Approximate values from a learned model for real and hypothetical materials (not simulated directly):

Calculations on a La-on-Ca substitution (La_Ca) in dicalcium silicide [Pnma, #62] with ML-r2SCAN with HSE06 band edges (remark: further charges may be stable) yield a transition level above valence band (+1/0) of 0.68 eV.
Calculations on an O vacancy (V_O) in CaRh2O4 [C2/c, #15] with ML-DD-RSH-CAM (remark: further charges may be stable) yield a transition level above valence band (+1/0) of 1.04 eV.
Calculations on a Zr-on-La substitution (Zr_La) in La3ZnAlS7 [P63, #173] with ML-HSE06 (remark: further charges may be stable) yield a transition level above valence band (+1/0) of 2.27 eV.
With ML-DD-RSH-CAM, we obtain for an O-on-N substitution (O_N) in La2BN3 [Cmcm, #63] (remark: further charges may be stable) a transition level above valence band (+1/0) of 1.79 eV.
Calculations on Ti on Se's site in ZrSe3 [P21/m] with ML-DD-RSH-CAM (remark: further charges may be stable) yield a transition level above valence band (+1/0) of 0.78 eV.
With ML-HSE06, we obtain for a Eu-on-Zn substitution (Eu_Zn) in zinc sulphide [F-43m, #216] (remark: further charges may be stable) a transition level above valence band (+1/0) of 0.96 eV.
With ML-r2SCAN with HSE06 band edges, we obtain for a Mn-on-Zr substitution (Mn_Zr) in Pb3ZrTi2O9 [Pmm2, #25] (remark: further charges may be stable) a transition level above valence band (+1/0) of 0.42 eV.
Calculations on an O vacancy (V_O) in Ra2MgWO6 [Fm-3m, #225] with ML-r2SCAN with HSE06 band edges (remark: further charges may be stable) yield a transition level above valence band (+1/0) of 3.85 eV.
Calculations on a Ru vacancy (V_Ru) in Ba5Zr2Ru3O15 [Pmm2, #25] with ML-HSE06 (remark: further charges may be stable) yield a transition level above valence band (+1/0) of 0.36 eV.
With ML-r2SCAN with HSE06 band edges, we obtain for a Si-on-Ga substitution (Si_Ga) in Sc4Ga9Cu3P6Se12 [P1, #1] (remark: further charges may be stable) a transition level above valence band (+1/0) of 1.52 eV.
Calculations on antisite N on the Sc sublattice (N_Sc) in Sc3AlN4 [Pm, #6] with ML-HSE06 (remark: further charges may be stable) yield a transition level above valence band (+1/0) of 1.23 eV.
Calculations on an interstitial H atom (H_i) in Nb3BiCl2O8 [I4mm, #107] with ML-DD-RSH-CAM (remark: further charges may be stable) yield a transition level above valence band (+1/0) of 3.62 eV.
Calculations on F on O's site in AcBO3 [P21/m] with ML-r2SCAN with HSE06 band edges (remark: further charges may be stable) yield a transition level above valence band (+1/0) of 4.66 eV.
Calculations on an I self-interstitial (I_i) in hafnium nitride iodide [Pmmn, #59] with ML-HSE06 (remark: further charges may be stable) yield a transition level above valence band (+1/0) of 1.08 eV.
Calculations on a Cl-on-S substitution (Cl_S) in Y4MgS7 [Cm, #8] with ML-HSE06 (remark: further charges may be stable) yield a transition level above valence band (+1/0) of 1.83 eV.
With ML-HSE06, we obtain for a Sr-on-K substitution (Sr_K) in K2Al4Cd2CuAsS12 [Fddd, #70] (remark: further charges may be stable) a transition level above valence band (+1/0) of 1.79 eV.
With ML-HSE06, we obtain for antisite Ag on the Mg sublattice (Ag_Mg) in AgMg2AlS4 [I-42m, #121] (remark: further charges may be stable) a transition level above valence band (+1/0) of 0.11 eV.
Calculations on S on P's site in Mg2CdP6 [P3] with ML-DD-RSH-CAM (remark: further charges may be stable) yield a transition level above valence band (+1/0) of 1.41 eV.
With ML-HSE06, we obtain for a Cs self-interstitial (Cs_i) in CsAsS2 [Pbca, #61] (remark: further charges may be stable) a transition level above valence band (+1/0) of 1.62 eV.
Calculations on a C-on-N substitution (C_N) in YWN3 [C2/c, #15] with ML-HSE06 (remark: further charges may be stable) yield a transition level above valence band (+1/0) of 0.97 eV.
With ML-r2SCAN with HSE06 band edges, we obtain for an O vacancy (V_O) in Ca4Zn2SiPb2O12 [P-1, #2] (remark: further charges may be stable) a transition level above valence band (+1/0) of 1.74 eV.
With ML-DD-RSH-CAM, we obtain for antisite Y on the Sr sublattice (Y_Sr) in SrY2Si3O10 [P-1, #2] (remark: further charges may be stable) a transition level above valence band (+1/0) of 7.65 eV.
Calculations on a Co-on-Mg substitution (Co_Mg) in 1:2 ordered perovskite barium magnesium niobate with ML-r2SCAN with HSE06 band edges (remark: further charges may be stable) yield a transition level above valence band (+1/0) of 1.83 eV.
With ML-HSE06, we obtain for a Co-on-Cd substitution (Co_Cd) in Cd2ZnTe2Se [Cmc21, #36] (remark: further charges may be stable) a transition level above valence band (+1/0) of 0.01 eV.